Estimates for ideal, clean interfaces

[estimated r2SCAN+rVV10] film of Fm-3m TiN (100) on Fddd TiSi₂ (111): work of separation per unit area = 1.22 J/m^2
[estimated r2SCAN+rVV10] film of Cmcm NiB (010) on Fdd2 Sr₃P₄ (010) (remark: this method failed a lab check: work of separation): work of separation per unit area = 1.25 J/m^2
[estimated r2SCAN+rVV10] film of Pmn2₁ Cu₂CdGeS₄ (010) on C2/c LaNbO₄ (110): work of separation per unit area = 0.61 J/m^2
[estimated r2SCAN+rVV10] film of Pm-3m PrCd (100) on P6₃/mmc WSe₂ (0001) (remark: this method failed a lab check: work of separation): work of separation per unit area = 1.14 J/m^2
[estimated r2SCAN+rVV10] film of Pnma Ru₄Si₃ (001) on Fd-3m LaRh₂ (100): work of separation per unit area = 3.77 J/m^2
[estimated r2SCAN+rVV10] Fm-3m Pd(100) on Pm-3m LaB6(111): work of separation per unit area = 2.99 J/m^2
[estimated r2SCAN+rVV10] F-43m BAs(111)A on P63/mmc CaIn2P2(0001): work of separation per unit area = 1.4 J/m^2
[estimated r2SCAN+rVV10] film of I4/mcm Ni₂B (101) on I4/m CsAgO (100) (remark: this method failed a lab check: work of separation): work of separation per unit area = 0.94 J/m^2